Task: estimate the ML-r²SCAN+U shifted to the HSE06 gap result for CsSeSO₇F (Pm).
Answer: constringence 55.0

Q: What does ML-r²SCAN shifted to the HSE06 gap give for Ba₂RhPaO₆ (Fm3̄m)?
A: The constringence is 25.9.

Q: What does ML-r²SCAN+U shifted to the HSE06 gap give for Cs₃K₃MnCl₈ (R3̄m)?
A: The constringence is 46.4.

Q: What does ML-r²SCAN shifted to the HSE06 gap give for Y₄Si₂O₇S₃ (I4₁/amd)?
A: The constringence is 22.1.

Q: What does ML-r²SCAN+rVV10 shifted to the HSE06 gap give for Si₅H₅N₉ (P1̄)?
A: The constringence is 55.0.

Task: estimate the ML-r²SCAN shifted to the HSE06 gap + SOC result for C8H8Cl2N2 (P21/c).
Answer: constringence 21.6

Task: estimate the ML-r²SCAN+U shifted to the HSE06 gap result for Hf₂La₂CoW₂O₁₂ (R3̄m).
Answer: constringence 13.1

Q: What does ML-r²SCAN+U+rVV10 shifted to the HSE06 gap give for CsTlMnF₄ (P2₁/m)?
A: The constringence is 35.5.

Task: estimate the ML-r²SCAN+rVV10 shifted to the HSE06 gap result for KLaGeSe4 (P21).
Answer: constringence 10.0

Task: estimate the ML-r²SCAN+rVV10 shifted to the HSE06 gap result for Rb₄OF₂ (Pbam).
Answer: constringence 21.2

Task: estimate the ML-r²SCAN+rVV10 shifted to the HSE06 gap result for C₉H₉NO₂S (P1̄).
Answer: constringence 21.5

Task: estimate the ML-r²SCAN+U shifted to the HSE06 gap result for LiAlO₂ (I4₁/amd).
Answer: constringence 84

Q: What does ML-r²SCAN with independent particles and HSE06's gap give for RaPdO₃ (Amm2)?
A: The constringence is 12.3.

Q: What does ML-r²SCAN+rVV10 shifted to the HSE06 gap give for LiBeInBr4 (P21/m)?
A: The constringence is 20.6.

Q: What does ML-r²SCAN+rVV10 shifted to the HSE06 gap give for C₈H₂₀HgN₃ (P1̄)?
A: The constringence is 27.5.

Task: estimate the ML-r²SCAN+U shifted to the HSE06 gap result for Ca₂MnTl₃AgF₁₂ (R3̄m).
Answer: constringence 40.0

Q: What does ML-r²SCAN shifted to the HSE06 gap give for LaGdGe2F14 (P2/c)?
A: The constringence is 115.

Task: estimate the ML-r²SCAN shifted to the HSE06 gap result for CsK(GaH₄)₂ (Immm).
Answer: constringence 32.6

Task: estimate the ML-r²SCAN+U shifted to the HSE06 gap result for Mn₃W₂SeO₉F₆ (P2₁).
Answer: constringence 22.2

Q: What does ML-r²SCAN shifted to the HSE06 gap + SOC give for PbNi₂(PO₄)₂ (C2)?
A: The constringence is 41.4.

Task: estimate the ML-r²SCAN shifted to the HSE06 gap result for Sr2LuInS5 (Cmc21).
Answer: constringence 14.6

Task: estimate the ML-r²SCAN shifted to the HSE06 gap result for Cs2CaPuO4 (P2/m).
Answer: constringence 30.5

Q: What does ML-r²SCAN shifted to the HSE06 gap give for Cs₄LaNp₃O₁₂ (Im3̄m)?
A: The constringence is 20.3.

Task: estimate the ML-r²SCAN shifted to the HSE06 gap result for Ba₃Zr₄Nb₄O₂₁ (C2/c).
Answer: constringence 27.7